Estimates, from a fitted model

ML-estimated characteristic Debye temperature [kelvin]
Ru2TaIn | 368
Hg6TlTe10 | 126
I4/m Dy2CuO6S | 374
Al2GeO5 | 723
Mn0.9Ni0.1 | 425
NiPb4 | 133
AuF | 109
Ag0.6Fe0.4 | 255
Ni2PdTa | 355
P-3m1 CuIr2Te3.9S0.1 | 158
NbN0.75C0.25 | 502
Pt2Sn2Mg3 | 273
ScMn4.42Ag0.58 | 382
NbLa2S2 | 268
Pd2Hf4O | 184
I4/mcm PdF5 | 251
TiSiO4 | 727
Fe11Si19 | 730
Mo5SiB1.85Pd0.15 | 514
PtHg3B | 151
Zn2Na3SbO6 | 477
PdPt2Yb | 232
S0.95Se0.05 | 183
CuOs2As2 | 289